## ZrCr2 contact on InGaAs2(110)
ML-r2SCAN with HSE06 band edges results
remark: this method failed a lab check
electron barrier: -0.13 eV

## orthorhombic PbZrO3(100) with a tetragonal HfH2(112) overlayer
ML-r2SCAN+rVV10 with HSE06 band edges results
remark: this method failed a lab check
electron barrier: 1.24 eV

## amorphous SiO2/HfO2 with a mixed-oxide dipole layer (50% Po, 50% Lu)
ML-r²SCAN results
remark: a learned potential made the glass; this method failed a lab check; the HfO2 is largely crystalline
threshold shift: -0.707 V

## PdPt6B3 in P1
ML-r²SCAN results
bulk modulus: 216 GPa